Wherever a method is named below, the value is a machine-learned estimate of what it would give, not a calculation or measurement. Some random noise has been added.

This section concerns one Sc atom in an interstitial position at the plane of contact between TaB₂ and Si(111) (remark: an idealized interface), whose bulk-to-interface transfer energy (dopant energy at the best interface site minus that in the semiconductor) in ML-r2SCAN meta-GGA is -2.2 eV.
In ML-r2SCAN meta-GGA, the interfacial dopant segregation energy associated with a single B interstitial at the interface of NbIr on Si(110) (remark: an idealized interface) is -3.3 eV.
Property: segregation energy (final minus initial energy as the dopant leaves the semiconductor interior for the best interface site); system: the C_Ge substitutional defect located at the Ge(001)/Nb₅Si₃ boundary (remark: an idealized interface); ML-r2SCAN meta-GGA value: -1.6 eV.
For the interfacial dopant segregation energy of the Bi-on-Si substitution at an interface site in the Pt₃Si/SiGe(001) stack (remark: an idealized interface), ML-r2SCAN meta-GGA yields -0.7 eV.
The dopant segregation energy (best interface site relative to the semiconductor interior, negative if the interface is preferred) obtained with ML-r2SCAN meta-GGA for Be on the Si sublattice at the interface that Si(111) forms with Ni₅Ga₃ (remark: an idealized interface) is -2.1 eV.
Turning to the W interstitial at the boundary between Ge(111) and a film of NiGe (remark: an idealized interface), the ML-r2SCAN meta-GGA segregation energy (dopant energy at the best interface site minus that inside the semiconductor) amounts to -2.2 eV.
The ML-r2SCAN meta-GGA data give the dopant segregation energy (positive if the dopant prefers the semiconductor interior to every interface site) for the Ga/Si(001) interface with Zn on the Si sublattice (remark: an idealized interface) as -1.15 eV.
The ML-r2SCAN meta-GGA functional places the segregation energy (final minus initial energy as the dopant leaves the semiconductor interior for the best interface site) for Ru at an interstitial site sitting between the Zr₅Si₃ film and the Si(111) surface (remark: an idealized interface) at -3.4 eV.
Based on ML-r2SCAN meta-GGA, the segregation energy (energy change on moving the dopant from inside the semiconductor to its most stable interface site) for Sn occupying one Si site placed at the PtGa₂-on-SiGe(110) interface (remark: an idealized interface) is estimated at about -0.52 eV.
Here the dopant segregation energy (best interface site relative to the semiconductor interior, negative if the interface is preferred) for In on a host lattice site at the interface of Si(110) with an overlayer of Nb₃Sn (remark: an idealized interface) is given by ML-r2SCAN meta-GGA as -1.08 eV.
Next is one B atom in an interstitial position at the interface that SiGe(001) forms with Li (remark: an idealized interface), where ML-r2SCAN meta-GGA puts the dopant segregation energy (positive if the dopant prefers the semiconductor interior to every interface site) at -2.94 eV.
At the ML-r2SCAN meta-GGA level, the segregation energy per atom (most stable interface position minus a position inside the semiconductor) for the Te_Si substitutional defect at the plane of contact between Ti₃Sb and SiGe(001) (remark: an idealized interface) is -2.5 eV.
With the ML-r2SCAN meta-GGA functional, the segregation energy (final minus initial energy as the dopant leaves the semiconductor interior for the best interface site) for substitutional C on the Si site at the junction of amorphous SnO₂ and Si(001) (remark: an idealized interface; a learned potential made the glass) works out to -2.2 eV.
For the interface segregation energy (lowest-energy interface site minus semiconductor bulk site) for interstitial Ta located at the Si(001)/Ni₄B₃ (relaxed from COD 1510942) boundary (remark: an idealized interface), the ML-r2SCAN meta-GGA value is about -3.5 eV.
